KAgO (I4/mmm, No. 139); ML-r2SCAN (remark: without LO-TO splitting); highest-frequency Γ mode without LO–TO splitting: 511 cm^-1
Fe6Se2SO9 (P42/ncm); ML-r2SCAN+rVV10; shear modulus: 27.7 GPa
non-crystalline 45.6ZnO-36.3ZrO<sub>2</sub>-14.5TiO<sub>2</sub>-3.6Ga<sub>2</sub>O<sub>3</sub> (mol%); ML-r2SCAN (remark: a learned potential made the glass); zero-frequency dielectric constant: 19.7
non-crystalline 64.9SiO<sub>2</sub>-23.6K<sub>2</sub>O-11.5P<sub>2</sub>O<sub>5</sub> (mol%); ML-r2SCAN (remark: a learned potential made the glass); zero-frequency dielectric constant: 5.56
Rb2Cu2CrS4 (P42/mcm); ML-HSE06+SOC; electron effective mass: 1.42 m₀
manganese metal (Mn) (P6/mmm, No. 191), single calcium impurity atom; ML-r2SCAN; enthalpy of dissolution of the solute from its elemental form: 1.48 eV
CsClF4 (I4/mcm), (213) surface; ML-r2SCAN; specific surface energy: 0.13 J/m2
amorphous As49Si8S31Se12; an ML model of a learned potential; density (d): 3.36 g/cm^3
Y3InGa (Pm-3m), In and Y on each other's sites, charge: 0; ML-r2SCAN; close anti-site pair energy: 1.64 eV
Ti4MoIr (C2/m); ML-r2SCAN; predicted band gap: 0.00 eV
Ca3Al3NbSi2O14 (P321), N on O's site, in the growth that favours it most; ML-r2SCAN with HSE06 band edges (remark: further charges may be stable); formation energy with the Fermi level at midgap: 2.21 eV
Ba<sub>2</sub>Sn(VO<sub>4</sub>)<sub>2</sub> (R-3m, No. 166), (10-11)-oriented surface; ML-r2SCAN; valence band maximum below the vacuum level: 4.69 eV
AgAl<sub>3</sub>As<sub>2</sub>Te<sub>2</sub> (P-4m2, No. 115); ML-r2SCANh; electronic contribution to the dielectric constant: 7.54
YGaO3 (Pnma), interstitial Zn; an ML model of the study of a defect (r2SCAN, against HSE06's band edges) (remark: further charges may be stable); E<sub>f</sub>(defect) at E<sub>F</sub> = (E<sub>V</sub> + E<sub>C</sub>)/2 for the most favorable chemical potentials: 3.95 eV
Sb<sub>22</sub>H<sub>40</sub>S<sub>2</sub>O<sub>4</sub> (P-1, No. 2); ML-HSE06; predicted band gap: 0.82 eV
PdTe(10-10) deposited on Cu<sub>3</sub>VS<sub>4</sub>(110); ML-r2SCAN+rVV10 (remark: this method failed a lab check); work per unit area to separate the interface into two free surfaces: 0.67 J/m2
non-crystalline Si<sub>0.57</sub>Y<sub>0.36</sub>Ca<sub>0.07</sub>O<sub>0.65</sub>N<sub>0.733</sub>; ML-r2SCAN (remark: a learned potential made the glass); zero-frequency dielectric constant: 13.0
amorphous Si76Y24 oxynitride with 30% N; ML-r2SCAN with HSE06's shift (remark: a learned potential made the glass; this method failed a lab check); predicted Tauc-plot optical bandgap: 5.07 eV
non-crystalline Si<sub>0.84</sub>Al<sub>0.1</sub>Ca<sub>0.06</sub>O<sub>0.329</sub>N<sub>1.041</sub>; ML-r2SCAN with HSE06's shift (remark: a learned potential made the glass; this method failed a lab check); predicted Tauc-plot optical bandgap: 4.79 eV
ErCuSn (P6<sub>3</sub>/mmc, No. 194), neutral Sn-site vacancy (VSn), tin-rich environment; ML-r2SCAN; E<sub>form</sub>: 3.24 eV
Mo<sub>3</sub>C<sub>2</sub> (R-3m, No. 166), vacancy-mediated C self-diffusion, path: the easiest; ML-r2SCAN on a learned potential's paths; E<sub>m</sub>: 2.01 eV
amorphous Ge26As13Ga17Se22S22; ML-r2SCAN+D3 (remark: a learned potential made the glass); formation energy E<sub>f</sub>: -0.27 eV/atom
Sc<sub>3</sub>InS<sub>6</sub> (P2<sub>1</sub>2<sub>1</sub>2, No. 18); ML-r2SCAN; electronic contribution to the dielectric constant: 7.93
Mn<sub>3</sub>Ga<sub>3</sub>Pd<sub>4</sub> (P-3m1, No. 164); ML-r2SCAN; ρ(300 K): 21.3 μΩ-cm
non-crystalline 40.6Al<sub>2</sub>O<sub>3</sub>-49.6SiO<sub>2</sub>-9.8Ta<sub>2</sub>O<sub>5</sub> (mol%); ML-r2SCAN+rVV10 (remark: a learned potential made the glass); mass per unit volume: 3.57 g/cm^3
Sc<sub>4</sub>Al<sub>2</sub>O<sub>9</sub> (P2<sub>1</sub>/c, No. 14), (120)-oriented surface; ML-r2SCAN; specific surface energy: 1.46 J/m2
Pt<sub>7</sub>B<sub>4</sub>C<sub>4</sub> (Immm, No. 71), one boron and one platinum atom with their lattice sites swapped, charge: 0; ML-r2SCAN; close anti-site pair energy: 3.01 eV
TlBiCdCl<sub>6</sub> (P-31c, No. 163); ML-r2SCAN+rVV10; electron effective mass: 1.03 m₀
I-42d AgInSe2(110) on P2/c Lu2WO6(001); ML-r2SCAN+rVV10 with HSE06 band edges; valence band discontinuity ΔE<sub>v</sub> (positive if higher in AgInSe<sub>2</sub>): 2.75 eV
GeMoO<sub>4</sub> (I4<sub>1</sub>md, No. 109), neutral Mo-site vacancy (VMo), molybdenum-rich environment; ML-r2SCAN; E<sub>form</sub>: 4.09 eV
elemental mercury (Hg) (Fm-3m, No. 225), single aluminum impurity atom; ML-r2SCAN; enthalpy of dissolution of the solute from its elemental form: 0.29 eV
a-Co<sub>63</sub>Al<sub>18</sub>Ta<sub>10</sub>Fe<sub>9</sub>; ML-r2SCAN (remark: a learned potential made the glass); ΔE<sub>f</sub>: -0.05 eV/atom